README: all listed values are machine-learned estimates of what the stated method would give and should not be cited as calculations or measurements. Some random noise has been added.

Surrogate DFT-r2SCAN interfacial segregation energy for SrSi (relaxed from COD 1538529) on Si(110) with C at an interstitial site at the interface (remark: an idealized interface): -2.6 eV.
Modelling a Pd<sub>i</sub>-Cu<sub>i</sub> pair in Ge with surrogate DFT-HSE06, one finds that the E<sub>bind</sub> for neutral defects (energy cost of separating the pair) is about 0.7 eV.
Question: For the H$_{S}$–C$_{i}$ center in tungstenite (WS$_{2}$) (P6$_{3}$/mmc), what is the association energy (neutral defects, positive = bound) in surrogate DFT-HSE06? Answer: 3.2 eV.
Entry for the Hf interstitial at the Ge(110) face beneath a layer of ZrSi (FeB type) (remark: an idealized interface): surrogate DFT-r2SCAN interface segregation energy (referenced to the dopant inside the semiconductor, negative if the best interface site attracts it) = about -3.3 eV.
Estimated interstitial binding energy (relative to the existing neutral cluster and a distant neutral interstitial, positive if bound) for an extra Ni atom between lattice sites held at a vacancy whose nearest neighbours include two S in diamond-cubic germanium (surrogate DFT-HSE06): 2.3 eV.
When an overlayer of Au(111) on Ta$_{2}$Si(112) (CuAl2 structure) with 8.0e14 F atoms per square centimetre at the buried interface (remark: this method has passed no lab check, and failed one on pairs that react) is treated with surrogate r2SCAN+rVV10, the relaxed separation work (lower of the values for leaving the impurity on the film or on the substrate) is about 0.27 J m-2.
Note that the surrogate DFT-HSE06 Eb (> 0 is attractive) for neutral pair from neutral constituents for interstitial Au next to interstitial Cr in diamond-cubic Ge (Fd-3m) is 0.6 eV.
Here the binding energy (positive if they attract) (between neutral defects) for an interstitial Ag atom next to a substitutional Fe dopant in Si-I is given by surrogate DFT-HSE06 as about 2.3 eV.
Going by surrogate DFT-HSE06, the pairing energy (isolated defects minus complex) for neutral pair from neutral constituents for H on O's site next to interstitial Zn in rutile GeO2 (P42/mnm) should be about 1.6 eV.
The value we adopt for the surrogate DFT-r2SCAN bulk-to-interface transfer energy (dopant energy at the best interface site minus that in the semiconductor) of one C atom in an interstitial position at the Si(100) face beneath a layer of amorphous Zr$_{0.9}$Al$_{0.1}$O$_{1.95}$ (remark: an idealized interface; a learned potential made the glass) is -1.02 eV.
Our surrogate DFT-r2SCAN estimate of the dopant segregation energy (best interface site relative to the semiconductor interior, negative if the interface is preferred) for an interstitial Cl atom at an interface site in the CaSi/Ge(100) stack (remark: an idealized interface) is about -4.25 eV.
The surrogate DFT-r2SCAN value of the interfacial segregation energy for an interface between ScGe and Ge(111) containing one H atom in an interstitial position (remark: an idealized interface) is -1.33 eV.
In this work, the pair binding energy (isolated defects minus complex) for neutral pair from neutral constituents for the complex formed by vanadium at a substitutional site and Ta at a substitutional site in α-Ge at the surrogate DFT-HSE06 level is about 1.31 eV.
With the surrogate DFT-HSE06 functional, the binding energy (positive if they attract) (between neutral defects) for a vacancy of O next to interstitial O in monoclinic ZrO2 (P21/c) works out to about 7.5 eV.
